Calculated results with some random noise added

| Compound | Space group | System | Functional | Result |
|---|---|---|---|---|
| titanium dioxide (TiO2) | No. 136 | diffusion of interstitial Ag, rutile, 1+ charge state | approximate r2SCAN meta-GGA | migration barrier (along [0 0 1]) 0.4 eV |
| molybdenum disulphide (MoS2) | No. 194 | diffusion of interstitial Si, bulk 2H, neutral charge state | approximate HSE06 hybrid DFT | migration barrier (within the (0 0 1) plane) 0.63 eV |